Compound & Symmetry & System & Functional & Result \\
\hline
hexagonal Ta7LuO19 & P-6c2, hexagonal & neutral Ta vacancy, Ta-rich growth conditions & ML-r²SCAN & unrelaxed formation energy E_f 20 eV \\
LaMg7Zn5 & Imm2 & - & ML-r²SCAN & lowest plasmon energy 12 eV \\
Y2Ru5CuSi2 & P4/mbm & - & ML-r²SCAN & minimum reflectance of the dip 43 % \\
ZrPdGe & F-43m & - & ML-r²SCAN & predicted minimum direct energy gap 1.4 eV \\
orthorhombic NdRhO3(011)/hexagonal silver cobalt oxide (0001) interface & - & - & ML-r²SCAN+rVV10 & minimum distance across the interface d_min 2.1 Å \\
YRu2Zn2C & P2/m & - & ML-r²SCAN & ν 0.29 \\
orthorhombic Co2La2S5 & Cmc2_1, orthorhombic & - & ML-r²SCAN and PBEsol+U & maximum g33 over all directions 25 mV m/N \\
orthorhombic Ni3AuIr2 & Cmmm, orthorhombic & - & ML-r²SCAN & elastic constant C11 361 GPa \\
monoclinic Pb3Cs2I8 & C2/m, monoclinic & - & ML-r²SCAN+rVV10 & formation energy with SOC -0.9 eV per atom \\
monoclinic C8H4O8Sn2 & Pc, monoclinic & - & ML-r²SCAN+rVV10 & cohesive energy 5.4 eV per atom \\
triclinic W2AlMnO8 & P-1, triclinic & - & ML-r²SCAN+U & hydrostatic pressure coefficient of the energy gap -12 meV/GPa \\
orthorhombic Ga3Ir2Ho3 & Cmcm, orthorhombic & - & ML-r²SCAN & λ at the reflectance dip 502 nm \\